Estimates from a network trained on simulations for possibly hypothetical materials.

We ran ML-DFT-r2SCAN on the point defect V$_{\mathrm{Al}}^{0}$ in chalcopyrite GaAlN$_{2}$ (Al-rich conditions) and found that its defect formation energy is 9.59 eV.

When YBiTe$_{3}$ (No. 8) is calculated with ML-DFT-HSE06, the high-frequency dielectric constant ε$_{∞}$ is 12.4.

We ran ML-DFT-r2SCAN on the interface between crystalline MoScN$_{2}$ and a-Al$_{2}$O$_{3}$, with 7 interfacial O atoms per nm² (remark: a learned potential made the glass; this method failed a lab check) and found that its gate electrode EWF is 5.15 eV.

We ran ML-r²SCAN+rVV10 on melt-quenched amorphous Al$_{0.54}$B$_{0.25}$N$_{0.21}$ (2.320 g/cm3) (remark: a learned potential made the glass) and found that its elastic modulus is 158 GPa.

We ran ML-r²SCAN+rVV10 on melt-quenched amorphous Te$_{0.71}$As$_{0.19}$Ge$_{0.07}$Ga$_{0.03}$ (remark: a learned potential made the glass) and found that its formation energy per atom is 0.08 eV per atom.

We ran ML-DFT-r2SCAN on the (011) facet of Hg$_{2}$ZnO$_{3}$ (No. 7) (from the bulk band edges) and found that its VBM depth below vacuum is 6.01 eV.

When the (201) surface of ZrAl7 (P4/mmm) is calculated with ML-DFT-PBEsol, the specific surface energy is 1.11 J m⁻².

When the interface between crystalline Hf$_{3}$NbN$_{4}$ and a-SiO$_{2}$ is calculated with ML-DFT-r2SCAN (remark: a learned potential made the glass), the work per unit area to separate the interface without relaxation is 0.56 J m⁻².

When Fe (100)/ML GaSe is calculated with ML-r²SCAN+rVV10, the energy per unit area to separate the interface into unrelaxed slabs is 1.81 J m⁻².

When a bilayer of Zr$_{5}$P$_{2}$Te$_{4}$ is calculated with ML-r²SCAN+rVV10 (remark: this method failed a lab check), the work of separation W$_{sep}$ is 0.381 J m⁻².

We ran ML-DFT-r2SCAN on KHIF7 (P-1) and found that its hole mass is 18.7 m_0.

When FrPbIBr2 (P4/mbm) is calculated with ML-r²SCAN+rVV10, the bulk elastic modulus is 21.1 GPa.

We ran ML-r²SCAN+rVV10 on melt-quenched amorphous Si$_{0.7}$La$_{0.17}$Zr$_{0.13}$O$_{1.92}$ (remark: a learned potential made the glass) and found that its elastic modulus is 70 GPa.

When BaHf$_{x}$Sn$_{1-x}$O$_{3}$ (x = 0.5)/Ca$_{x}$Pb$_{1-x}$SnO$_{3}$ (x = 0.5), (001) orientation, at the in-plane lattice constant of SrTiO$_{3}$ is calculated with an ML model of a dielectric-dependent hybrid with spin–orbit coupling (remark: this method failed a lab check), the conduction-band offset (Ca$_{0.5}$Pb$_{0.5}$SnO$_{3}$ minus BaHf$_{0.5}$Sn$_{0.5}$O$_{3}$) is -2.14 eV.

We ran ML-DFT-r2SCAN on the (100) facet of VNiB (No. 62) and found that its electron work function is 3.80 eV.

When K$_{2}$Ga$_{2}$Se$_{3}$ (No. 12) is calculated with ML-DD-r²SCANH with spin-orbit coupling, the predicted bandgap is 2.69 eV.

We ran ML-r²SCAN+rVV10 on the Fe (110)–B-terminated aluminium diboride-type VB$_{2}$ (0001) interface (remark: this method failed a lab check) and found that its W$_{sep}$ is 5.05 J m⁻².

We ran an ML model of a learned potential on AsSbSe glass (atomic ratio As:Sb:Se = 28:14:58) and found that its mass density is 4.56 g/cm3.

When La$_{2}$Pd$_{4}$InGa$_{3}$ (No. 115) is calculated with ML-DFT-r2SCAN, the predicted bandgap is 0.00 eV.

When the interface between crystalline YPtN$_{2}$ and a-HfO$_{2}$ is calculated with ML-DFT-r2SCAN (remark: a learned potential made the glass; this method failed a lab check), the gate electrode EWF is 4.02 eV.

We ran ML-r²SCAN+rVV10 on melt-quenched amorphous silicon boron oxynitride (B/(Si+B) = 0.2, N/(N+O) = 0.23) (remark: a learned potential made the glass) and found that its mass density is 2.30 g/cm3.

We ran ML-r²SCAN+rVV10 on Mg$_{2}$PdIrS$_{5}$ (No. 1) and found that its E$_{form}$ is -0.88 eV per atom.

We ran ML-r²SCAN+rVV10 on NiSi$_{2}$ (110)/ML HfS$_{2}$ and found that its energy per unit area to separate the interface into unrelaxed slabs is 0.36 J m⁻².

We ran ML-r²SCAN+rVV10 on amorphous B42N58 at 3.317 g/cm³ (remark: a learned potential made the glass) and found that its formation energy per atom is -0.86 eV per atom.